Learned estimates of DFT results for real and hypothetical materials (not simulated directly).

formula, space group, system, theory, four phonon percent of heat carrying phonons scattering
Be₃Fe₂Cu₂O₈, "P3m1, trigonal", at 300 kelvin, ML-r²SCAN+U, 7.8
CsGeP, "P6₃mc, hexagonal", at 300 kelvin, ML-r²SCAN+rVV10, 12.1
Sc2OS2, Cmc21, at 300 K, ML-r²SCAN, 8.0
Bi2Te2S, Cc, at 300 K, ML-r²SCAN+rVV10, 8.4
K₃NaCu₄S₈, "R3̄, rhombohedral", at 300 kelvin, ML-r²SCAN+rVV10, 13.8
Na₄SnTe₄, "C2/c, monoclinic", at 300 kelvin, ML-r²SCAN, 16.9
Pb₅FeSi₆O₁₈, "P1̄, triclinic", at 300 kelvin, ML-r²SCAN+U, 19.6
La₃Pd₄Au₂O₁₂, "C2/c, monoclinic", at 300 kelvin, ML-r²SCAN, 5.08
ScP5, P21/m, at 300 K, ML-r²SCAN, 4.24
Au3AsS3, R3c, at 300 K, ML-r²SCAN+rVV10, 28.1
huntite-type ErAl₃(BO₃)₄, -, at 300 kelvin, ML-r²SCAN, 7.3
CaMg₇O₈, "P3m1, trigonal", at 300 kelvin, ML-r²SCAN, 5.77